Please note that all values here are machine-learned estimates of the indicated method's results, not actual calculations or measurements. Some random noise has been added.

We consider Ni at an interstitial site and an extra Pt atom between lattice sites on neighbouring sites in InGaAs2 (P-4m2) (remark: all defects neutral), for which the surrogate HSE06 binding energy is 0.9 eV.
For the complex binding energy (sum of the two neutral formation energies minus that of the neutral pair) of the nearest-neighbour pair of the As_F substitutional defect and the P-on-Ca substitution in fluorite CaF2, surrogate HSE06 yields 6.41 eV.
With exchange and correlation described by surrogate HSE06, the pair binding energy (neutral charge states, negative if unbound) for a pair of adjacent defects in θ-Al2O3 comprising substitutional P on the O site and the O_i defect is 2.3 eV.
In the surrogate HSE06 description of the nearest-neighbour pair of an interstitial Hf atom and As substituting for W in bulk 2H-WSe2, the pair binding strength (energy by which the neutral pair lies below its separate neutral constituents) is 2.8 eV.
Note on Cl occupying one Te site and a single As atom replacing Te side by side in zinc-blende ZnTe: complex binding energy (sum of the two neutral formation energies minus that of the neutral pair) with surrogate HSE06 is about 1.71 eV.
